Surrogate-model predictions

- tetragonal CuMnAs(100)/orthorhombic Zr3AlN(010) interface: ML-r2SCAN+rVV10 work of separation 3.17 J/m²
- rhombohedral Ba3P2O8(0001)/rhombohedral MgB9N(0001) interface: ML-r2SCAN+rVV10 work of separation 0.78 J/m²
- tetragonal TaRu(111)/cubic CaF2(111) interface: ML-r2SCAN+rVV10 (remark: this method failed a lab check: work of separation) work of separation 0.95 J/m²
- tetragonal Pd4Se(110)/cubic LaRu2(110) interface: ML-r2SCAN+rVV10 work of separation 4.03 J/m²
- hexagonal BeO(10-10)/rhombohedral TlSbTe2(0001) interface: ML-r2SCAN+rVV10 work of separation 0.29 J/m²
- cubic ScAl3(100)/tetragonal Ti2N(210) interface: ML-r2SCAN+rVV10 work of separation 3.42 J/m²
- cubic Nb(111)/rhombohedral MnTiO3(0001) interface: ML-r2SCAN+rVV10 (remark: this method failed a lab check: work of separation) work of separation 2.49 J/m²
- cubic LiTl(111)/tetragonal NiF2(101) interface: ML-r2SCAN+rVV10 (remark: this method failed a lab check: work of separation) work of separation 0.97 J/m²
- hexagonal SrPd5(10-10)/monoclinic ZnV2O6(001) interface: ML-r2SCAN+rVV10 (remark: this method failed a lab check: work of separation) work of separation 1.64 J/m²
- cubic Cu(100)/cubic CoAl(110) interface: ML-r2SCAN+rVV10 work of separation 3.55 J/m²
- P63/mmc Ta2AlC(0001) on F-43m CdSe(110): ML-r2SCAN+rVV10 (remark: this method failed a lab check: work of separation) work of separation 2.28 J/m²
- tetragonal Mo2B(101)/tetragonal TaO2(100) interface: ML-r2SCAN+rVV10 work of separation 2.45 J/m²
- cubic LiGa(110)/orthorhombic Zn2SnO4(010) [spinel (110)] interface: ML-r2SCAN+rVV10 (remark: this method failed a lab check: work of separation) work of separation 2.59 J/m²
- cubic TbHg(110)/hexagonal Lu(10-10) interface: ML-r2SCAN+rVV10 work of separation 2.39 J/m²
- cubic LuIr2(111)/orthorhombic BeO2H2(101) interface: ML-r2SCAN+rVV10 (remark: this method failed a lab check: work of separation) work of separation 1.02 J/m²
- orthorhombic MoP2(010)/cubic HfC(100) interface: ML-r2SCAN+rVV10 work of separation 1.86 J/m²
- Cmcm ZrGe2(001) on P4/mmm CuAu(101): ML-r2SCAN+rVV10 work of separation 2.11 J/m²
- hexagonal Ti3Al(0001)/tetragonal RbAgO(101) interface: ML-r2SCAN+rVV10 (remark: this method failed a lab check: work of separation) work of separation 0.75 J/m²
- orthorhombic Cu3Sn(001)/cubic BaZrO3(100) interface: ML-r2SCAN+rVV10 (remark: this method failed a lab check: work of separation) work of separation 0.94 J/m²
- P63/mmc InSe(0001) on P-3m1 BaMg2Bi2(0001): ML-r2SCAN+rVV10 work of separation 0.31 J/m²
- P63/mcm Zr5Ge3(10-10) on I4/mcm Mo2B(001): ML-r2SCAN+rVV10 work of separation 4.38 J/m²
- P212121 ZnO2H2(001) on P21 Te2O5(100): ML-r2SCAN+rVV10 work of separation 1.29 J/m²
- hexagonal Ru(0001)/hexagonal CdSe(11-20) interface: ML-r2SCAN+rVV10 (remark: this method failed a lab check: work of separation) work of separation 1.76 J/m²
- P63/mmc Ta2GaC(0001) on P-3m1 Tm2O2S(0001): ML-r2SCAN+rVV10 (remark: this method failed a lab check: work of separation) work of separation 2.57 J/m²